A fitted model's guesses for known or invented materials

At the ML-RPBE level, the (0001) surface of ScNi6Si4 [P-6m2] shows an oxygen adsorption energy calculated with the RPBE functional of -1.29 eV.

At the ML-RPBE level, the (0 1 0) surface plane of monoclinic LiTlMgSiS$_4$ [Pc] shows a *OH adsorption energy ΔE from RPBE of 0.88 eV.

According to ML-r2SCAN, the (0001) surface of Pd2S3 [R-3m] has an E$_{ads}$(H) from r2SCAN of 0.14 eV.

According to ML-r2SCAN, the (2 0 3) surface plane of orthorhombic ScSnH [Pnma] has a ΔE_OOH* (r2SCAN) of 2.21 eV.

At the ML-RPBE level, the (1 1 1) surface plane of monoclinic Mg$_7$Sn$_5$ [C2/m] shows a nitrogen adsorption energy calculated with the RPBE functional of 0.00 eV.

According to ML-r2SCAN, the (0 0 1) surface plane of tetragonal Ir$_2$Zr$_3$ [I4/mmm] has an E$_{ads}$(O) from r2SCAN of -2.26 eV.

According to ML-RPBE, the (10-10) surface plane of hexagonal MoN [P6$_3$mc] has a carbon adsorption energy calculated with the RPBE functional of 2.31 eV.

At the ML-RPBE level, the (102) surface of LiBe2GaSe4 [I-42m] shows a hydrogen adsorption energy calculated with the RPBE functional of 0.93 eV.

According to an ML model of the study of adsorption in HSE06 (starting from r²SCAN+rVV10's structures), the (1 0 1) surface plane of orthorhombic ScInS$_3$ [Cmce] has a hybrid-DFT (HSE06) adsorption energy for *O of 1.52 eV.

At the ML-RPBE level, the (0001) surface of LiNi16Si24Se8 [P3m1] shows a hydrogen adsorption energy calculated with the RPBE functional of 0.40 eV.

According to an ML model of the study of adsorption in HSE06 (starting from r²SCAN's structures), the (11-22) surface plane of trigonal Mg$_6$Sc$_2$Al$_3$In$_9$ [P-31m] has a hybrid-DFT (HSE06) adsorption energy for *S of -1.96 eV.

According to ML-RPBE, the (1 1 0) surface plane of cubic Sc$_3$PtN [Pm-3m] has an oxygen adsorption energy calculated with the RPBE functional of -2.83 eV.

According to ML-r2SCAN, the (0 1 0) surface plane of orthorhombic HfTi$_6$NbGa$_4$ [Cmc2$_1$] has an E$_{ads}$(H) from r2SCAN of -1.10 eV.

According to ML-RPBE, the (40-3) surface of W15FeB16 [C2] has a hydrogen adsorption energy calculated with the RPBE functional of -0.30 eV.

According to an ML model of the study of adsorption in HSE06 (starting from r²SCAN+rVV10's structures), the (1 0 0) surface plane of cubic Ac$_3$Ag$_3$As$_4$ [I-43d] has a hybrid-DFT (HSE06) adsorption energy for *S of -1.37 eV.

At the ML-RPBE level, the (001) surface of VCr3Rh12 [P4/mmm] shows a *OH adsorption energy ΔE from RPBE of -0.17 eV.

According to an ML model of the study of adsorption in HSE06+D4 (starting from r²SCAN's structures), the (0 1 0) surface plane of orthorhombic LiRe$_4$N$_5$ [Immm] has a HSE06+D4 adsorption energy of hydrogen of -1.02 eV.

According to ML-r2SCAN, the (1 1 5) surface plane of orthorhombic Ti$_6$IrZn [Amm2] has an E$_{ads}$(O) from r2SCAN of -3.66 eV.

At the ML model of the study of adsorption in HSE06 (starting from r²SCAN's structures) level, the (3 1 0) surface plane of monoclinic ScHf$_9$N$_{12}$ [C2/m] shows a hybrid-DFT (HSE06) adsorption energy for *O of -0.39 eV.

At the ML model of the study of adsorption in HSE06+D4 (starting from r²SCAN's structures) level, the (0001) surface plane of rhombohedral ScZr$_3$Mn$_8$ [R3m] shows a HSE06+D4 adsorption energy of hydrogen of -0.98 eV.

According to ML-r2SCAN, the (0 1 1) surface plane of orthorhombic Rh$_3$InO$_6$ [Pcca] has a ΔE_CO* (r2SCAN) of -2.46 eV.

At the ML-r2SCAN level, the (0001) surface plane of hexagonal SmRu$_4$Be [P6/mmm] shows an E$_{ads}$(F) from r2SCAN of -2.08 eV.

At the ML model of the study of adsorption in HSE06+D4 (starting from r²SCAN's structures) level, the (1 1 0) surface plane of monoclinic MgCd$_8$In$_3$GaCu$_3$Se$_{16}$ [P2] shows a HSE06+D4 adsorption energy of oxygen of 1.32 eV.

At the ML-RPBE level, the (211) surface of Sc2Pd2O7 [Fd-3m] shows a *OOH adsorption energy ΔE from RPBE of 2.92 eV.

At the ML-RPBE level, the (1 1 4) surface plane of tetragonal FeRhIrGe [I-4m2] shows a hydrogen adsorption energy calculated with the RPBE functional of -0.49 eV.

According to an ML model of the study of adsorption in HSE06+D4 (starting from r²SCAN's structures), the (10-12) surface plane of trigonal HgCoTe$_2$ [P-3m1] has a HSE06+D4 adsorption energy of hydrogen of 0.19 eV.

At the ML-r2SCAN level, the (131) surface of Ti2PtCu3 [Cmmm] shows an E$_{ads}$(O) from r2SCAN of -2.43 eV.

According to ML-RPBE, the (0001) surface plane of hexagonal Lu$_2$Tc$_3$Ge [P6$_3$/mmc] has a nitrogen adsorption energy calculated with the RPBE functional of -0.87 eV.

At the ML-RPBE level, the (0001) surface plane of hexagonal Ti$_6$AlAs$_2$ [P-62m] shows a *OH adsorption energy ΔE from RPBE of -2.56 eV.

At the ML-RPBE level, the (2 0 -1) surface plane of monoclinic Ba$_8$ZnGa$_2$ [C2/m] shows a chlorine adsorption energy calculated with the RPBE functional of -2.82 eV.

According to an ML model of the study of adsorption in HSE06+D4 (starting from r²SCAN+rVV10's structures), the (10-12) surface plane of hexagonal ScAgSn [P6$_3$mc] has a ΔE$_{ads}$(CO) at the HSE06-D4 level of -1.58 eV.

At the ML model of the study of adsorption in HSE06+D4 (starting from r²SCAN's structures) level, the (001) surface of Sr7Ca16Au3 [C2] shows a HSE06+D4 adsorption energy of hydrogen of -0.84 eV.